Machine-learning estimates, not calculations

With ML-estimated HSE06, we obtain for Ni at an interstitial site paired with W occupying one Hf site at nearest-neighbour distance in HfO2 (Pca21) a binding energy for W_Hf(-2) + Ni_i(0) → W_Hf–Ni_i(-2) of 1.11 eV. Calculations on the 1NN complex of the Co_i defect with a single B atom replacing Si in 3C-SiC with surrogate HSE06 (remark: shallow levels aren't counted) yield a transition level above valence band (+1/0) of 1.52 eV.